ML-r2SCAN gives IrTe2 on CdS(10-10) an interface energy of 0.73 J m⁻². ML-r2SCAN gives a film of Be5Au on Ge(001) an interface energy of 1.02 J m⁻². ML-r2SCAN gives a film of NiSi on 6H-SiC(0001) an interface energy of 1.95 J m⁻². ML-r2SCAN predicts that Os on BeTe(110) has an interface energy of 2.32 J m⁻². ML-r2SCAN gives Au3Zn on InGaAs2(001) an interface energy of 0.54 J m⁻². ML-r2SCAN gives a film of TiCu on ZnO(000-1) an interface energy of -3.36 J m⁻². ML-r2SCAN predicts that a film of ErH2 on InP(001) has an interface energy of -0.38 J m⁻². ML-r2SCAN predicts that Ag3In on ZnO(000-1) has an interface energy of 0.80 J m⁻². ML-r2SCAN gives NbO on GaN(0001) an interface energy of -1.15 J m⁻². ML-r2SCAN gives a film of TiAl3 on c-BN(110) an interface energy of 3.17 J m⁻². ML-r2SCAN gives a film of K on In2AsP(001) an interface energy of -0.45 J m⁻². ML-r2SCAN gives ZrZn2 on 6H-SiC(0001) an interface energy of 0.99 J m⁻². ML-r2SCAN predicts that a film of PtGe on ZnSe(001) has an interface energy of 1.06 J m⁻². ML-r2SCAN predicts that a film of YTe on GaN(0001) has an interface energy of 0.56 J m⁻². ML-r2SCAN gives a film of ErZn12 on N-terminated diamond(001) an interface energy of 2.75 J m⁻². ML-r2SCAN predicts that a film of YZn12 on SiGe(110) has an interface energy of 0.85 J m⁻².